| Formula | Functional | Remark | Estimated Tauc gap [eV] |
|---|---|---|---|
| amorphous As65Si17Se10Sb8 | ML-r²SCAN with HSE06's shift | a learned potential made the glass; this method failed a lab check | 0.88 |
| amorphous Si62Ni29Nb9 oxynitride with 32% N | ML-r²SCAN with HSE06's shift | a learned potential made the glass; this method failed a lab check | 3.73 |
| amorphous Sb14In86 | ML-r²SCAN with HSE06's shift | a learned potential made the glass; this method failed a lab check | 0.77 |
| amorphous S62Ge25As13 | ML-r²SCAN with HSE06's shift | a learned potential made the glass; this method failed a lab check | 2.20 |
| amorphous Se78Ge13Ga9 | ML-r²SCAN with HSE06's shift | a learned potential made the glass; this method failed a lab check | 1.54 |
| amorphous Te60Se22Ge11As7 | ML-r²SCAN with HSE06's shift | a learned potential made the glass; this method failed a lab check | 0.76 |
| amorphous Al14Si21Se65 | ML-r²SCAN with HSE06's shift | a learned potential made the glass; this method failed a lab check | 2.59 |
| amorphous Al2O3-SiO2-K2O (molar ratio 49.2:46.2:4.6) | ML-r²SCAN with HSE06's shift | a learned potential made the glass; this method failed a lab check | 5.95 |
| amorphous Al2O3-Ta2O5-La2O3 (molar ratio 52:30:18) | ML-r²SCAN with HSE06's shift | a learned potential made the glass; this method failed a lab check | 5.15 |
| amorphous Sc2O3-SiO2-Al2O3 (molar ratio 33.3:55.1:11.6) | ML-r²SCAN with HSE06's shift | a learned potential made the glass; this method failed a lab check | 5.90 |
| amorphous Te57Ge32S11 | ML-r²SCAN with HSE06's shift | a learned potential made the glass; this method failed a lab check | 0.58 |
| amorphous La2O3-TiO2 (molar ratio 61.3:38.7) | ML-r²SCAN with HSE06's shift | a learned potential made the glass; this method failed a lab check | 4.69 |
| amorphous Si0.66Al0.2La0.14O0.82N0.67 | ML-r²SCAN with HSE06's shift | a learned potential made the glass; this method failed a lab check | 4.93 |
| amorphous Ga2O3-doped La2O3 (23 mol% Ga2O3) | ML-r²SCAN with HSE06's shift | a learned potential made the glass; this method failed a lab check | 4.88 |
| amorphous Se43Sb37Nb20 | ML-r²SCAN with HSE06's shift | a learned potential made the glass; this method failed a lab check | 1.11 |
| amorphous Al2O3-Y2O3-SiO2 (molar ratio 66.3:26:7.7) | ML-r²SCAN with HSE06's shift | a learned potential made the glass; this method failed a lab check | 5.84 |